Machine-learning estimates, not calculations

## tetragonal Gd2BiO2(101)/tetragonal BiOF(001)
ML-predicted r2SCAN+rVV10 results
remark: this method failed a lab check: work of separation
work per unit area to separate the interface into two free surfaces: 1.12 J/m²

## tetragonal LuVO4(110)/rhombohedral Ga2O3(10-11)
ML-predicted r2SCAN+rVV10 results
work per unit area to separate the interface into two free surfaces: 1.11 J/m²

## Fm-3m Au(110) on Pm-3m YbIn(100)
ML-predicted r2SCAN+rVV10 results
work per unit area to separate the interface into two free surfaces: 3.06 J/m²

## R-3m PtCoO2(11-20) on Fm-3m YP(100)
ML-predicted r2SCAN+rVV10 results
work per unit area to separate the interface into two free surfaces: 1.85 J/m²

## cubic ScS(100)/tetragonal Mo5Si3(101)
ML-predicted r2SCAN+rVV10 results
work per unit area to separate the interface into two free surfaces: 2.05 J/m²

## W(110) (Im-3m)/cubic BaF2(110)
ML-predicted r2SCAN+rVV10 results
remark: this method failed a lab check: work of separation
work per unit area to separate the interface into two free surfaces: 0.6 J/m²

## cubic Fe3O4(110)/tetragonal CuInSe2(110)
ML-predicted r2SCAN+rVV10 results
remark: this method failed a lab check: work of separation
work per unit area to separate the interface into two free surfaces: 1.07 J/m²

## tetragonal IrO2(110)/rhombohedral AgInO2(01-12)
ML-predicted r2SCAN+rVV10 results
remark: this method failed a lab check: work of separation
work per unit area to separate the interface into two free surfaces: 2.32 J/m²